Task: estimate the ML-r²SCAN result for Mn2IrS4 [P4122] (remark: without LO-TO splitting).
Answer: highest zone-center phonon 380 cm⁻¹

Task: estimate the ML-r²SCAN result for amorphous Ag-As (24 at.% As, balance Ag) (remark: a learned potential made the glass).
Answer: static dielectric constant 20.8

Q: What does ML-r²SCAN give for HfNiZnAl [F-43m]?
A: The plasma frequency is 5.26 eV.

Q: What does ML-r2SCAN+rVV10 give for AcSm3Br12 [R-3m]?
A: The electron effective mass is 2.27 electron masses.

Q: What does ML-HSE06 give for CsCeSe2O8 [C2/m]?
A: The estimated band gap is 3.90 eV.

Task: estimate the ML-r2SCAN+rVV10 with HSE06 band edges result for PtSe2(0001) (P-3m1) on a LiI(100) (Fm-3m) substrate (remark: this method failed a lab check).
Answer: electron barrier 3.60 eV

Q: What does ML-r²SCAN give for ZnInHfN3 [Cc]?
A: The estimated band gap is 1.81 eV.

Task: estimate the ML model of a dielectric-dependent hybrid+SOC result for the interface of SrSnO3 with BiScO3 on a (001) Y0.5Bi0.5Sc0.5Lu0.5O3 substrate (remark: this method failed a lab check).
Answer: electron barrier from the first layer into the second 0.62 eV

Q: What does ML-r2SCAN+rVV10 give for amorphous Si-Sb-S-Ge (36 at.% Sb, 15 at.% S and 6 at.% Ge, balance Si) (remark: a learned potential made the glass)?
A: The formation energy is 0.05 eV/atom.

Task: estimate the ML-r²SCAN result for MgSc6Zn4Ru4Au3 [P-4m2].
Answer: formation energy -0.56 eV per atom

Task: estimate the ML-r²SCAN result for KRhSe2 [R-3m].
Answer: static dielectric constant 12.7

Task: estimate the ML-r²SCAN result for Ca2NiAu3Zn4 [P-4m2].
Answer: plasma frequency 5.03 eV